ML-r²SCAN shifted to the HSE06 gap + SOC predicts that InLa2O6Y in P21/c, no. 14 has a birefringence at long wavelengths of 0.040.
ML-r2SCAN predicts that As2SbSc4 in P2/m, no. 10 has a rms Fermi velocity of 2.72 ×10⁵ m/s.
ML-r2SCAN gives CoGaGeSc in P63/mmc, no. 194 an elastic constant (C11) of 223 GPa.
ML-r2SCAN predicts that Co2Fe3Mn6NiSb12 in I-4m2, no. 119 has an elastic constant (C66) of 46.4 GPa.
ML-r2SCAN gives As30BaC2GeMo in P1, no. 1 an elastic constant (C12) of 16 GPa.
ML-r2SCAN predicts that Ca2Sc2O5 in Ima2 has an elastic constant (C66) of 66.8 GPa.
ML-r2SCAN predicts that Cu4SiP10 in R3m has a cohesive energy of 3.74 eV/atom.
ML-r²SCAN+rVV10 gives S4SeSr5 in I4/mmm, no. 139 a vibrational free energy (1000 K) of -409 meV/atom.
ML-r2SCAN gives BaHgSnSr in P4/nmm, no. 129 an electron polaron mass of 0.224 m_e.
ML-r2SCAN predicts that Ga3SSe4Y8 in R-3m, no. 166 has a states at the Fermi level of 0.390 per eV per atom.
ML-r²SCAN+rVV10 predicts that Mn4Al2Te5 in I41/amd has a cohesive energy of 3.48 eV/atom.
ML-r2SCAN gives AlNb3V8 in P3m1, no. 156 a mean sound speed of 2.72 km/s.
ML-r2SCAN gives BrNaO4PY in C2/m, no. 12 a mean phonon frequency of 388 cm-1.
ML-r²SCAN+rVV10 gives In16Se3Te21 in Pmmn, no. 59 an estimated least direct gap slope with log volume of 0.27 eV.
ML-r2SCAN predicts that Ga6Nb3P3Pd3Sr4 in I-4, no. 82 has a highest plasma frequency of 2.35 eV.
ML-r2SCAN gives FeMo2Ta in Fm-3m, no. 225 (remark: probably metallic, and in good metals electrons carry most of the heat) a minimum lattice thermal conductivity of 1.00 W/(m K).
ML-r²SCAN+rVV10 gives Sr2HgSe3 in Pnma a density of 6.09 g/cm³.
ML-r²SCAN+rVV10 predicts that Tl(0001)/LiGaO2(100) (remark: this method failed a lab check) has a contact angle of 6 degrees.
ML-r2SCAN predicts that AgPtPS3 in P4322 has an electron mass (in the ab plane) of 0.91 m_e.
ML-HSE06 gives AsBi8Nb7O32 in C2, no. 5 an estimated band gap with spin-orbit coupling of 3.56 eV.
ML-r²SCAN+rVV10 with HSE06 band edges predicts that monoclinic HfO2(10-1) on CuBr(110) has a conduction offset (film less substrate) of 0.92 eV.
ML-HSE06 predicts that As3GaGeInNa in P63/m, no. 176 has an estimated least direct gap of 1.03 eV.
ML-r2SCAN gives Fe14SiSn in P4/mmm, no. 123 a largest atomic moment of 2.89 μB.
ML-r2SCAN predicts that BCaRhZn2 in P4/mmm, no. 123 has a density of 5.49 g/cm³.
ML-r2SCAN predicts that LiHo(CN2)2 in P21/m has a highest polar longitudinal frequency of 2321 cm-1.
ML-r2SCAN gives Mg3Nb2O8 in R-3m, no. 166 a cohesive energy of 6.08 eV/atom.
ML-r2SCAN gives Cu5Ni4Pd in P4/mmm, no. 123 an interband ε2 (1.25 eV) of 28.5.
ML-r²SCAN shifted to the HSE06 gap predicts that 6H-Ba4O9Ta2 in P63/m, no. 176 has an efficiency of an ideal solar cell 0.5 μm thick by direct absorption of 0.0 %.
ML-r²SCAN+rVV10 with HSE06 band edges gives SiS2(100) on ZnF2(101) a conduction offset (film less substrate) of 0.06 eV.
ML-r2SCAN gives Sc2TiPt9 in P4/mmm a transverse sound speed of 2.49 km/s.
ML-r2SCAN gives CaOs6Si4 in P-6m2, no. 187 a Young's modulus of 291 GPa.
ML-r²SCAN+rVV10 with HSE06 band edges predicts that F replacing Te in Ag2Al2STe3 in C2, no. 5 (in the growth limit that most favours this defect) (remark: further charges may be stable) has a formation energy with Fermi level at valence band top (charge 0) of 2.72 eV.